Estimates, from a fitted model

Each compound, then its ML-estimated thermal conductivity [W/(m K)]
hexagonal InNiLa3Se7 (#173), 0.8
Ba0.02Mg0.98SiN2Yb0.02O0.03, 15
Ga3Sb5Se12, 0.9
Zn0.7Mg0.3S, 5.6
SnBeP2, 19
B3Mo5, 41
WBa4N4O, 1.4
AgAl2LiS4, 1.6
Sn3Mg8Si, 3.8
K5SiAs3, 1.0
Ag9TlS5, 0.22
Ta0.19Mo0.81Se2, 7.9
LiY0.3Lu0.7F4, 3.9
Ca0.931Mg2.061Al0.002Ga0.006, 47
Ti2Mg2SiO8, 3.0
Cu2SiP2, 7.4